Estimated by a model fitted to DFT

ML-estimated HSE06 predicts that a Ni interstitial beside a Ge atom occupying a C site in C [Fd-3m] has a binding energy for E_F pinned at the conduction band's bottom of 0.63 eV.

ML-predicted HSE06 predicts that B on the Si sublattice and an empty Si lattice site on neighbouring sites in alpha-quartz SiO2 [P3221] has an energy lowering upon pairing, B_Si(-1) + v_Si(-3) → B_Si–v_Si(-4) of -1.23 eV.

surrogate HSE06 gives the As_Hf-Lu_Hf pair in monoclinic HfO2 an association energy for As_Hf(-1) + Lu_Hf(-1) → As_Hf–Lu_Hf(-2) of -0.04 eV.

ML-HSE06 gives the 1NN complex of the O vacancy with Nb at a site normally held by La in hexagonal La2O3 a binding energy of the pair in charge state -1 of 0.55 eV.

ML-predicted HSE06 predicts that B on Al's site next to C on O's site in α-Al2O3 has a E_B (neutral) of 1.29 eV.

estimated HSE06 gives an extra F atom between lattice sites and the Li_i defect side by side in 4H-SiC [P63mc] a binding energy (positive if they attract) (F_i(+1) + Li_i(+1) → F_i–Li_i(+2)) of 0.34 eV.

ML-HSE06 predicts that the Sn_In-N_i complex in bixbyite In2O3 [Ia-3] has an energy lowering upon pairing, Sn_In(+1) + N_i(+2) → Sn_In–N_i(+3) of -0.73 eV.

ML-predicted r2SCAN predicts that the Mn_Ga-V_Ga pair in charge state -1 in GaN (wurtzite) has a migration barrier of 2.47 eV.

ML-predicted HSE06 predicts that silicon on the hafnium site beside a F_O substitution in hafnon, HfSiO4 has a neutral complex dissociation energy of 2.23 eV.

ML-predicted r2SCAN predicts that diffusing H interstitials [-1] in In0.5Ga0.5As, with In and Ga in alternate (001) planes (the real alloy is mostly random) has an activation energy for migration of 0.72 eV.

ML-estimated HSE06 predicts that a Pd_Si substitution beside phosphorus replacing a silicon atom in silicon (remark: shallow levels aren't counted) has a transition level above valence band (+1/0) of 0.55 eV.

ML-predicted HSE06 gives a complex of a Fe_Zn substitution and substitutional Re on the In sublattice in crystalline InGaZnO4, with Ga and Zn ordered in rows (remark: shallow levels aren't counted) a +5/+4 charge-state transition energy above the VBM of 0.67 eV.

ML-estimated r2SCAN gives the Cu_Zr–V_Zr complex with charge -6 in ZrO2 [P21/c] (monoclinic) a hopping barrier for long-range diffusion of 2.17 eV.

ML-estimated HSE06 gives a complex of a single As atom replacing Cd and the Mn-on-Cd substitution at nearest-neighbour separation in cubic CdTe a neutral binding energy of 0.39 eV.

surrogate HSE06 gives Al on Zn's site next to C on O's site in wurtzite ZnO [P63mc] a binding energy (positive if they attract) (Al_Zn(+1) + C_O(+2) → Al_Zn–C_O(+3)) of -1.17 eV.

surrogate r2SCAN gives Pd migration by the interstitial mechanism in TiO2 [I41/amd] (anatase, charge +4) a migration barrier of 1.64 eV.

estimated HSE06 gives C at a site normally held by N paired with the F interstitial at nearest-neighbour distance in bulk hexagonal BN (remark: shallow levels aren't counted) a E(0/-1) − E_VBM of 3.09 eV.

ML-HSE06 predicts that the 1NN complex of Mg at a site normally held by W with the V_W defect in 2H-WSe2 has a binding energy (positive if they attract) (Mg_W(-2) + v_W(-1) → Mg_W–v_W(-3)) of 0.71 eV.

estimated r2SCAN predicts that P_i, q = +1 in bulk 2H-MoS2 has an energy barrier for diffusion (excluding formation) of 0.89 eV.

ML-HSE06 gives a nearest-neighbor pair of F replacing a P atom and C replacing an In atom in zinc-blende InP (remark: shallow levels aren't counted) a CBM-referenced depth of ε(+3/+1) of 0.82 eV.

ML-predicted HSE06 gives a Co_i interstitial paired with a Co atom at an interstitial site in zinc-blende GaP [F-43m] a binding energy for E_F pinned at mid-gap of -0.15 eV.

ML-estimated HSE06 predicts that the C_Ce-Lu_Ce complex in fluorite CeO2 (remark: shallow levels aren't counted) has a +1/0 ionization level above the VBM of 0.99 eV.

ML-predicted HSE06 predicts that the first-neighbour pair formed by the Sn-on-Zn substitution and interstitial Cr in zinc-blende ZnTe has a binding energy (positive if they attract) (Sn_Zn(+2) + Cr_i(0) → Sn_Zn–Cr_i(+2)) of 0.2 eV.

estimated HSE06 predicts that a C atom occupying an O site next to Zn replacing a Hf atom in Hf0.5Zr0.5O2 in hafnia's polar orthorhombic form, with Hf and Zr in alternate (001) planes (remark: shallow levels aren't counted) has a ε(+4/+2) − E_V of 2.66 eV.